Estimates, from a fitted model

# ML-estimated fundamental band gap [eV]; ML-estimated formation enthalpy [eV per atom]; ML-estimated melting point [kelvins]; ML-estimated bulk modulus [GPa]
Sr2In2SnTe3Se4: 1.5 -1.04 1079 30.0
B$_{17}$H$_{17}$O$_2$: 6.2 -0.32 459 11.9
Ti4.99Si0.01P4O20: 3.5 -2.90 1114 35.3
Cd$_{0.15}$Hg$_{7.35}$As$_4$Cl$_6$: 1.8 -0.49 610 29.6
Pb$_{0.83}$Sr$_{0.17}$S: 1.2 -0.82 1318 51
InP$_{0.15}$As$_{0.85}$: 0.50 -0.31 1158 60
YHg$_3$I$_6$: 2.1 -0.81 646 14.1
Pd(BrO3)2: 1.8 -0.12 489 19.6